Calculated results with some random noise added

At the approximate HSE06 level, the first-neighbour pair formed by the F interstitial and substitutional Lu on the Hf site in m-HfO2 (remark: Lu_Hf–F_i(0) can rearrange into a lower defect; the host may rearrange around Lu_Hf–F_i(0); the host may rearrange around Lu_Hf–F_i(-1); Lu_Hf–F_i can rearrange into a lower defect) shows a ε(0/-1) referenced to the valence band edge of 0.55 eV.